A fitted model's guesses for possibly hypothetical materials (not first-principles results).

Calculations on Mg6Mn6O11 (space group I4mm) with ML-r²SCANh yield a predicted energy band gap of 2.59 eV.
Calculations on LuHf2N3 (space group Pbcn, #60) with ML-r²SCAN yield a predicted energy band gap of 0.00 eV.
Calculations on LuNi7O12 (space group Im-3, #204) with ML-r²SCAN+U yield a predicted energy band gap of 0.00 eV.
With ML-r²SCAN+U, we obtain for Cu2Sn3O8 (space group R-3m, #166) a predicted energy band gap of 1.15 eV.
With ML-r²SCAN, we obtain for Ba6SrCaLaY (space group C2/m) a predicted energy band gap of 0.00 eV.
With ML-r²SCAN, we obtain for Fe3Ir13 (space group Amm2, #38) a predicted energy band gap of 0.00 eV.
Calculations on TeO2F2 (space group P4/mmm, #123) with ML-r²SCAN+rVV10 yield a predicted energy band gap of 0.87 eV.
Calculations on Ti2Nb3Ga4Mo15W6 (space group Cmmm) with ML-r²SCAN yield a predicted energy band gap of 0.00 eV.
With ML-r²SCAN, we obtain for Ti3GaCo5B5 (space group P-62m, #189) a predicted energy band gap of 0.00 eV.
Calculations on Pd3Te2 (space group Pnn2) with ML-r²SCAN yield a predicted energy band gap of 0.00 eV.
With ML-r²SCAN, we obtain for Ba2Pt3Sn5 (space group Ibam, #72) a predicted energy band gap of 0.00 eV.
Calculations on ScFe2BC3 (space group R-3c) with ML-r²SCAN yield a predicted energy band gap of 0.00 eV.